Estimates, from a fitted model

Each compound, then its ML-estimated highest Raman-active frequency [cm⁻¹]
Co0.85Nb2Ni0.15O6, 864
CuCl1.9Br0.1, 362
TiCd2O4, 711
LaGa3Fe4O12, 729
Ba3Nb2ZnO8.85Se0.15, 789
CsMnC2, 1561
Gd0.7Tb0.3, 122
BaNb2Te2Se3, 271